Estimates for ideal, clean interfaces

compound  functional  remark  work of separation [J/m²]
P$\bar{4}$2$_1$m BaS$_3$ (001) on a Pbca HfO$_2$ (001) substrate  ML-estimated r2SCAN+rVV10  -  0.74
R$\bar{3}$m PdCoO$_2$ (01$\bar{1}$5) on a P4/mmm MnPt (110) substrate  ML-estimated r2SCAN+rVV10  -  2.97
P6/mmm TaB2(0001) on Fm-3m La(100)  ML-estimated r2SCAN+rVV10  -  3.82
Cmcm Fe$_3$Al$_2$Si$_4$ (021) on an I$\bar{4}$2d CuAlSe$_2$ (110) substrate  ML-estimated r2SCAN+rVV10  this method failed a lab check: work of separation  1.24
P42/mnm MoO2(001) on Fm-3m Ir2P(100)  ML-estimated r2SCAN+rVV10  -  2.51
Fm$\bar{3}$m Ir (100) on a Pnnm CrB$_4$ (101) substrate  ML-estimated r2SCAN+rVV10  -  5.14
tetragonal zirconia-structured ZrO$_2$ (101) with an Y (0001) overlayer  ML-estimated r2SCAN+rVV10  this method failed a lab check: a work of adhesion's change between two substrates  2.07
P6/mmm AlB$_2$ (10$\bar{1}$1) on a Fm$\bar{3}$m NdSe (100) substrate  ML-estimated r2SCAN+rVV10  -  1.86